Calculated results with some random noise added

approximate HSE06 run on α-Al2O3, C on O's site next to Cl on O's site (remark: C_O–Cl_O(+4) may not be converged; the host may rearrange around C_O–Cl_O(+3); the host may rearrange around C_O–Cl_O(+4)) finished: CBM-referenced depth of ε(+4/+3) = 6.14 eV
approximate HSE06 run on 4H-SiC, complex of Mg occupying one Si site and N at a site normally held by C at nearest-neighbour separation finished: CBM-referenced depth of ε(+1/0) = 2.98 eV
approximate HSE06 run on polar orthorhombic HfO2, nearest-neighbour pair of one N atom in place of a host O atom and Ta occupying one Hf site (remark: some electrons of N_O–Ta_Hf(-6) may be the host's own; N_O–Ta_Hf(-6) may not be converged; some electrons of N_O–Ta_Hf(-8) may be the host's own; N_O–Ta_Hf(-8) may not be converged) finished: ε(-6/-8) referenced to the valence band edge = 6.18 eV
approximate HSE06 run on silicon, In on Si's site next to a vacancy of Si finished: ε(+1/0) referenced to the valence band edge = 0.31 eV